Learned estimates of DFT results for materials that may not exist (not simulated directly):

According to ML-HSE, MnHfF<sub>6</sub> (#12) has a predicted band gap of 5.99 eV.
According to ML-r²SCAN, Ca dissolved in Cu at 750 K has a free energy of segregation to grain boundaries of -1.34 eV.
At the ML-r²SCAN level, the neutral ruthenium vacancy in Gd<sub>2</sub>RuP<sub>6</sub> (#15) (Ru-rich) shows a defect formation energy of 3.06 eV.
At the ML-r2SCAN+rVV10 with HSE06 band edges level, a RuO<sub>2</sub> (110) contact to monolayer ZrS<sub>2</sub> (remark: this method failed a lab check) shows an electron barrier of 0.60 eV.
At the ML-r2SCAN+rVV10 level, amorphous Nb oxynitride with 89% N (remark: a learned potential made the glass) shows a formation energy of -1.39 eV/atom.
At the ML-HSE06 + SOC level, AlAs<sub>1−x</sub>Sb<sub>x</sub> (x = 0.625)/Zn<sub>0.5625</sub>Mg<sub>0.4375</sub>Se<sub>0.3125</sub>Te<sub>0.6875</sub> on a (001) InP substrate (remark: this method failed a lab check) shows an electron barrier from the first layer into the second of 0.07 eV.
According to ML-HSE, amorphous Al45Te39La16 oxide (remark: a learned potential made the glass) has a predicted gap with tail states of 4.17 eV.
At the ML-r²SCAN level, Ti5AgSb3 (P63/mcm) shows a plasma frequency of 2.23 eV.